{"compound": "KPtGaO4", "space_group": "Imma, #74", "system": "(001) facet, from the bulk band edges", "method": "ML-r²SCAN", "IP [eV]": 2.49}
{"compound": "Sr6Ga4Pb3W6O30", "space_group": "P2_12_12_1, #19", "system": "(120) facet, from the bulk band edges", "method": "ML-HSE", "IP [eV]": 4.56}
{"compound": "CoMn4N2H4Cl2", "space_group": "Cmmm", "system": "(010) surface, from the bulk band edges", "method": "ML-HSE", "IP [eV]": 5.54}
{"compound": "xenotime-type EuAsO4", "system": "(100) facet, from the bulk band edges", "method": "ML-r²SCAN", "IP [eV]": 7.72}
{"compound": "Hg2Zn3SeS4", "space_group": "I-4m2", "system": "(100) surface, from the bulk band edges", "method": "ML-HSE", "IP [eV]": 6.17}
{"compound": "LiPtSbS2", "space_group": "Pca2_1, #29", "system": "(010) facet, from the bulk band edges", "method": "ML-r²SCAN+rVV10", "IP [eV]": 5.23}
{"compound": "C16H16ClNO2S", "space_group": "P-1, #2", "system": "(001) facet, from the bulk band edges", "method": "ML-HSE", "IP [eV]": 5.88}
{"compound": "K2CdCl4", "space_group": "Pnma, #62", "system": "(010) facet, from the bulk band edges", "method": "ML-r²SCAN+rVV10", "IP [eV]": 7.25}
{"compound": "Ca2TeSe", "space_group": "R-3m, #166", "system": "(21-34) facet, from the bulk band edges", "method": "ML-r²SCAN+rVV10", "IP [eV]": 4.76}
{"compound": "MgGeO3", "space_group": "C2/c, #15", "system": "(001) facet, from the bulk band edges", "method": "ML-HSE", "IP [eV]": 8.05}
{"compound": "K6Na3GaSb4", "space_group": "P6_3/mmc, #194", "system": "(10-10) facet, from the bulk band edges", "method": "ML-r²SCAN+rVV10", "IP [eV]": 2.66}
{"compound": "Cs3CeHo2Te6", "space_group": "C2/m", "system": "(001) surface, from the bulk band edges", "method": "ML-HSE", "remark": "4f levels left out", "IP [eV]": 2.17}